Machine-learning estimates, not calculations

Within ML-estimated HSE06, a nearest-neighbor pair of an Y_Ga substitution and an arsenic atom occupying a nitrogen site in wurtzite GaN is found to have an energy gain upon As_N(+1) + Y_Ga(0) + h⁺ → As_N–Y_Ga(+2) of -0.04 eV.
Ar on interstitial sites in the 0 charge state in HfZrO4 (ordered ferroelectric) was studied in surrogate r2SCAN, where its activation energy for migration equals 1.44 eV.
Within ML-HSE06, the first-neighbour pair formed by Ti on the Ge sublattice and Zn substituting for Ge in diamond-cubic Ge [Fd-3m] is found to have an energy released by the reaction Ti_Ge(0) + Zn_Ge(-2) + h⁺ → Ti_Ge–Zn_Ge(-1) of 0.24 eV.
A complex of substitutional Ga on the C sublattice and substitutional Si on the C sublattice in 4H-SiC [P63mc] was studied in ML-estimated HSE06, where its binding energy (positive if they attract) (Ga_C(-1) + Si_C(0) → Ga_C–Si_C(-1)) equals -0.15 eV.